Wherever a method is named below, the value is a machine-learned estimate of what it would give, not a calculation or measurement. Some random noise has been added.

Within ML-DFT-r2SCAN, the bulk-to-interface transfer energy (dopant energy at the best interface site minus that in the semiconductor) for the C_Si substitutional defect at the boundary between Si(110) and a film of Ag (remark: an idealized interface) comes to about -0.7 eV.
System: the Ni(001)-on-SrO-ended SrTiO3(001) (cubic perovskite structure) interface carrying 1.1e15 atoms/cm² of Cl (remark: not checked against measurements); functional: ML-DFT-r2SCAN; relaxed separation work (lower of the values for leaving the impurity on the film or on the substrate): about 0.29 J/m².
With the ML-r²SCAN+rVV10 functional, the relaxed work of separation for Ni(111) on RuO2(100) (rutile structure) with an amount of Cl equivalent to 0.27 ML where the two meet (remark: this method has passed no lab check, and failed one on pairs that react) works out to about 1.0 J/m².
If you need the interface segregation energy for Zn occupying one Ge site at the Ge(111) face beneath a layer of TaSi2 (remark: an idealized interface), ML-DFT-r2SCAN gives -0.7 eV.
The ML-DFT-HSE06 value of the E_b (neutral pair from neutral constituents, isolated defects minus complex) for B_Si-Se_Ge in zincblende SiGe (F-43m, #216, ordered alloy) is 1.33 eV.
Turning to a defect pair of F at an interstitial site and Pd at an interstitial site in 4H-CSi, the ML-DFT-HSE06 binding energy (neutral defects, positive = bound) amounts to 3.6 eV.
[ML-DFT-HSE06] The binding energy Eb for neutral defects (energy released on pairing) for Sn on W's site next to interstitial C in 2H-WSe2 (P63/mmc) is 1.24 eV.
Using ML-DFT-r2SCAN, we find that the relaxed separation work (lower of the values for leaving the impurity on the film or on the substrate) for Pd(001) bonded to Si3N4(0001) (β-silicon nitride structure) with S at 0.60 monolayer coverage in between (remark: not checked against measurements) is 0.15 J/m².
Our ML-DFT-HSE06 estimate of the binding energy of the added interstitial for a single C interstitial attached to a vacancy with one N on neighbouring lattice sites in Si-I (remark: all defects neutral) is 4.79 eV.
System: an interface holding an amount of H equivalent to 0.17 ML between Co(0001) and TiN(110) (rock salt structure) (remark: this method has passed no lab check, and failed one on pairs that react); functional: ML-r²SCAN+rVV10; relaxed work of separation: about 2.9 J/m².
Our ML-DFT-HSE06 estimate of the E_bind (positive means attraction) for neutral pair from neutral constituents for vanadium in an interstitial position next to carbon at a substitutional site in diamond cubic silicon is 0.2 eV.
Density functional theory with ML-DFT-HSE06 puts the total association energy (energy released when the vacancy and all dopants come together, all species neutral) for a single S3BiV defect in α-Ge at about 8.0 eV.
Question: For a S–Cr defect pair (S(i)–Cr(In)) in CuAu-type GaInAs2 (ordered alloy structure), what is the pairing energy (neutral defects, positive = bound) in ML-DFT-HSE06? Answer: 1.1 eV.
For Co(0001) on TiO2(100) (rutile structure) with 3.7e14 atoms/cm² of Si trapped beneath the film (remark: this method failed a lab check: a work of adhesion's change between two substrates), the ML-r²SCAN+rVV10 work of adhesion (energy per area to part the interface into relaxed surfaces, leaving the impurity where the energy is lower) is 0.8 J/m².
ML-DFT-r2SCAN segregation energy per dopant atom for substitutional Mg on the Si site at the junction of Ta2Ni (relaxed from COD 1524530) and Si(001) (remark: an idealized interface): -3.16 eV.
As for the TaV2/Si(110) heterointerface hosting the Al_i defect (remark: an idealized interface), the segregation energy per atom (most stable interface position minus a position inside the semiconductor) with ML-DFT-r2SCAN comes out at about -3.3 eV.
With ML-DFT-HSE06, the binding energy of the added interstitial for a single C interstitial trapped by a monovacancy with four Mg substituted in its first shell in diamond cubic Si (remark: all defects neutral) is 2.14 eV.
As for a single Co interstitial at the interface of ScIr2 (relaxed from COD 2310175) on SiGe(110) (remark: an idealized interface), the best-site segregation energy (interface minus semiconductor interior) with ML-DFT-r2SCAN comes out at -2.08 eV.
